ML-r2SCAN+U gives Ba₃Tm₂O₆ (I4/mmm) (for T = 300 K) a lattice thermal conductivity of 2.4 W/(m K).
ML-r2SCAN+rVV10 gives a Cu₃Au(111) coating on LaInO₃(001) a spacing of 1.9 Å.
ML-DFT-r2SCAN predicts that W3AlO (Pm-3m) has a reflectance (633 nm) of 57 %.
ML-DFT-r2SCAN gives WRh₄PtP (P4/mmm) a hydrostatic bulk modulus of 276 GPa.
ML-r2SCAN + SOC predicts that C₆H₆Br₄O₄ (Cc) has a r2SCAN gap with the coupling of 4.0 eV.
ML-DFT-r2SCAN predicts that SrY₂Ag₂ (P4/mbm) has a width of hyperbolic range of 0.00 eV.
ML-r2SCAN+rVV10 predicts that lanthanum hafnium silicon zirconium oxide glass (Hf/(La+Hf+Si+Zr) = 0.24, Si/(La+Hf+Si+Zr) = 0.16, Zr/(La+Hf+Si+Zr) = 0.05) (remark: a learned potential made the glass) has a mean bond length of 2.30 Å.
ML-DFT-r2SCAN predicts that Na₃CeF₇ (P23) has a density of 3.7 g/cm³.